Estimates from a network trained on simulations for materials that may not exist (not calculations):

With ML-r2SCAN, we obtain for Cs12Rb3H3RhAu15 [P4/mmm] (remark: without LO-TO splitting) a top zone-centre optical mode of 684 cm⁻¹.

With ML-HSE06, we obtain for MgZnBeO₃ (110) [Cmc2₁] (from the bulk band edges) an E_vac − E_VBM of 7.06 eV.

Calculations on Rb₃Tm₂Br₉ [P3̄m1] with ML-HSE06 yield an optical permittivity ε_opt of 3.00.

Calculations on 1L-MoS₂ covered by a-Al₀.₈Bi₀.₂O₁.₅ with ML-r²SCAN with hybrid band edges (remark: a learned potential made the glass; this method failed a lab check) yield a CBO (barrier for electrons) of 1.82 eV.

Calculations on Rb₃LaSc₂Se₆ [C2/m] with ML-r²SCAN+rVV10 yield a formation energy per atom of -1.93 eV atom⁻¹.

With ML-r2SCAN, we obtain for La₂Rh₂Au [Cmmm] a bulk modulus B_0 of 91 GPa.

Calculations on the Si₀.₆₂₅Ge₀.₃₁₂₅Sn₀.₀₆₂₅/Si₀.₂₁₈₇₅Ge₀.₇₈₁₂₅ interface, coherently strained to (110)-oriented Si₀.₄₃₇₅Ge₀.₅₆₂₅ with ML-HSE06 + SOC (remark: this method failed a lab check) yield a CBM of the second layer relative to the first layer of 0.19 eV.

With ML-HSE06 + SOC, we obtain for the In₀.₈₇₅Al₀.₁₂₅As/In₀.₆₈₇₅Al₀.₃₁₂₅As interface, coherently strained to (001)-oriented InP (remark: this method failed a lab check) a CBM of the second layer relative to the first layer of 0.26 eV.

Calculations on a Zr-for-Y substitution in wakefieldite (YVO₄) with ML-r²SCAN with HSE06 band edges (remark: further charges may be stable) yield a charge-state transition level (+/0) referenced to the VBM of 3.68 eV.

Calculations on the (110) surface of Gd2TiO5 [F-43m] (from the bulk band edges) with ML-HSE06 yield an E_vac − E_VBM of 6.50 eV.

Calculations on crystalline HfNbN₂ on an a-ZrO₂ substrate with ML-r2SCAN (remark: a learned potential made the glass; this method failed a lab check) yield an EWF of 3.82 eV.

With ML-r²SCAN+rVV10 with HSE06 band edges, we obtain for Pnma LaAsTe(001) on R-3 SbI3(10-11) a VBM of the film relative to the substrate of 1.48 eV.